These calculated values have been blurred a little, so none is exact

Compound, Symmetry, Case, Theory, Remark, Result
rhombohedral LaAlO3, -, Mg at a site normally held by Al as a nearest neighbour of a single Si atom replacing Al, approximate HSE06, -, pair binding energy (Mg_Al(+1) + Si_Al(+1) → Mg_Al–Si_Al(+2)) -0.04 eV
zinc-blende GaAs, -, S on As's site next to Sn on Ga's site, approximate HSE06, -, binding energy of the +2 complex -0.67 eV
Si-I, -, Ge_Si-N_Si complex, approximate HSE06, -, neutral-state association energy -0.11 eV
monoclinic ZrO2, P21/c, first-neighbour pair formed by Sr at a site normally held by Zr and Ga substituting for Zr, approximate HSE06, -, binding energy (positive if they attract) (Ga_Zr(-1) + Sr_Zr(-2) → Ga_Zr–Sr_Zr(-3)) 0.44 eV
polar orthorhombic HfO2, -, complex of substitutional F on the O sublattice and N in place of one O atom, approximate HSE06, F_O–N_O(+5) may not be converged, fixed-charge binding energy (q = +5) -0.32 eV
cubic Sc2O3, Ia-3, Al_Sc-V_O pair, approximate HSE06, -, binding energy for Al_Sc(0) + v_O(-1) → Al_Sc–v_O(-1) 0.55 eV
wurtzite BeO, P63mc, complex of a hydrogen atom at an interstitial site and a hydrogen interstitial, approximate HSE06, -, defect-pair binding energy for H_i(+1) + H_i(+1) → H_i–H_i(+2) -0.76 eV
α-quartz SiO2, P3221, nitrogen in place of one oxygen atom paired with tin on the silicon site, approximate HSE06, -, equilibrium binding energy at the conduction band's bottom -0.94 eV